Formula; Space group; Case; Functional; Remark; Result
Fe3Bi on amorphous ZrO2; -; -; ML-r2SCAN; "a learned potential made the glass; this method failed a lab check"; Φ_m,eff 4.4 eV
MgS; R3m; V_S; ML-HSE06; further charges may be stable; acceptor ionization energy (0/−) 4.6 eV
a-Si0.8Be0.2O1.8/single-layer WS2 interface; -; -; ML-r2SCAN with hybrid band edges; "a learned potential made the glass; this method failed a lab check"; barrier height for electrons going from the semiconductor to the insulator 2.8 eV
thorium brannerite (ThTi2O6); -; Pd_O; an ML model of the study of a defect (r2SCAN, against HSE06's band edges, with one trapped carrier's self-interaction removed); further charges may be stable; defect formation energy (DFE) with E_F at the center of the band gap, under defect-favoring growth conditions 1.9 eV
Cu2WO6; Pbcn; -; ML-PBE0; -; optical permittivity ε_opt 9
LiBiSe2; P2/m; -; ML-r2SCAN+rVV10; -; static dielectric constant 86
La2O3(0001) [P-3m1] covered by AgInSe2(110) [I-42d]; -; -; ML-r2SCAN+rVV10 with HSE06 band edges; -; barrier height for holes going from the film to the substrate 1.5 eV
Sc5Sb2Te2; Cmce; Sb–Te exchange defect, charge: 0; ML-r2SCAN; -; energy cost of swapping two nearby atoms 0.2 eV
interface between TiB2 and 4H-SiC(0001); -; -; ML-r2SCAN with HSE06 band edges; this method failed a lab check; barrier height Φ_Bn 0.9 eV
C13H24ClNO; P-1; -; ML-r2SCAN+rVV10; -; shear modulus G 5 GPa
Y3HfW3N9; P-1; -; ML-r2SCAN; -; estimated bandgap 0.2 eV
Ir3Ge7(110) [Im-3m] on top of MoSe2(0001) [P6_3/mmc]; -; -; ML-r2SCAN+rVV10; this method failed a lab check; interfacial work of separation 0.6 J m⁻²